Learned estimates of DFT results for possibly hypothetical materials

[ML-DFT (r2SCAN)] orthorhombic Ti8Al3V2Rh14 (space group Fmm2, orthorhombic): vm = 3.5 km/s
[ML-r2SCAN+rVV10] orthorhombic CdInAsS (space group Pca21, orthorhombic): vm = 2.3 km/s
[ML-DFT (r2SCAN)] tetragonal CaSnGa2Al (space group I-4m2, tetragonal): vm = 2.1 km/s
[ML-r2SCAN+rVV10] monoclinic Ba2Ca5ZnSb6 (space group C2/c, monoclinic): vm = 2.4 km/s
[ML-DFT (r2SCAN)] tetragonal Nb4InGaAgAs (space group P-4m2, tetragonal): vm = 2.9 km/s
[ML-DFT (r2SCAN)] Ca2RhPd (space group P4/mmm): vm = 2.4 km/s
[ML-DFT (r2SCAN)] hexagonal YGaO3 (space group P63/mmc, hexagonal): vm = 4.2 km/s
[ML-r2SCAN+U] monoclinic YHfF7 (space group P21, monoclinic): vm = 2.9 km/s